formula & space group & case & functional & remark & result \\
\hline
In0.375Ga0.625As0.8125Sb0.1875/InP on InP(001) & - & - & ML-HSE06 + SOC & this method failed a lab check & electron barrier from the first layer into the second 0.24 eV \\
monolayer PdSe2 on Ru(0001) & - & - & ML-r²SCAN+rVV10 & - & unrelaxed work of separation 3.44 J/m² \\
Cu4HfS4 & I-42m, tetragonal & - & ML-r²SCAN+rVV10 & - & static permittivity 8.9 \\
Ti4GaFe3O14 & Fmm2, orthorhombic & - & ML-r²SCAN+U & - & mean electron mass 6.8 m_e \\
Sr2LiCu10Rh2 & C2/m & - & ML-r²SCAN & - & bulk modulus 98 GPa \\
yttrium hafnium titanium oxide glass (Hf/(Y+Hf+Ti) = 0.29, Ti/(Y+Hf+Ti) = 0.17) & - & - & ML-r²SCAN+rVV10 & a learned potential made the glass & density 6.31 g/cm³ \\
Ag2SnNbTe5 & P-1, triclinic & - & ML-r²SCAN+rVV10 & - & energy of formation -0.22 eV/atom \\
Si-Ag-Se glass (34 at.% Ag and 27 at.% Se, balance Si) & - & - & ML-r²SCAN+rVV10 & a learned potential made the glass & formation energy 0.04 eV/atom \\
SnAt2 & C2/m, monoclinic & (201) surface plane, from the bulk band edges & ML-r²SCAN+rVV10 & - & ionization energy 5.34 eV \\
Rb2Co2O3 & Pnma & - & ML-r²SCAN+U and HSE06 & - & electronic permittivity 3.23 \\
ordered Ga0.875Sc0.125N & Cm, monoclinic & point defect N_i & ML-HSE & further charges may be stable & transition level above valence band (0/-1) 2.54 eV \\
Ca-Nb-Se-Sb glass (30 at.% Nb, 11 at.% Se and 5 at.% Sb, balance Ca) & - & - & ML-r²SCAN with HSE06's shift & a learned potential made the glass; this method failed a lab check & predicted Tauc gap 2.22 eV \\